A machine-learned model estimated all of the following values to approximate the stated functional; they are not calculations or measurements. Some random noise has been added.

As for the 1NN complex of Be substituting for C with Te at a site normally held by C in C (Fd-3m), the pair binding strength (energy by which the neutral pair lies below its separate neutral constituents) with surrogate HSE06 comes out at 7.5 eV.
Surrogate HSE06 puts the neutral binding energy (referenced to the two isolated neutral defects, positive if pairing is favoured) for a single Br atom replacing As immediately neighbouring Zn substituting for Ga in InGaAs2 (P-4m2) at 1.7 eV.
The surrogate HSE06 value of the pair binding strength (energy by which the neutral pair lies below its separate neutral constituents) for the first-neighbour pair formed by a single Pt atom replacing Al and the Zr interstitial in AlN (P63mc) is 4.8 eV.
The table lists the surrogate HSE06 pair binding energy (energy of the isolated neutral defects minus that of the neutral pair) for the P_In substitutional defect as a nearest neighbour of the O interstitial in In2O3 (Ia-3) as about 1.3 eV.
Using surrogate HSE06, we find that the binding energy (neutral pair relative to its separate neutral parts, positive if bound) for Te substituting for O adjacent to substitutional Be on the Sn site in SnO is about 0.79 eV.
Here the pairing energy (isolated neutral defects minus neutral pair, positive if bound) for HfZrO4 with a vacancy on the Zr sublattice sitting right next to the Cr_Hf substitutional defect is given by surrogate HSE06 as about 1.7 eV.
For reference, the surrogate HSE06 association energy (energy released on pairing, with all species neutral) for the Mn interstitial in the first coordination shell of the Al_Cd substitutional defect in CdTe is 0.5 eV.
For a single C interstitial and the O-on-P substitution in adjacent positions in the GaP lattice, surrogate HSE06 gives the neutral binding energy (referenced to the two isolated neutral defects, positive if pairing is favoured) as about 2.98 eV.
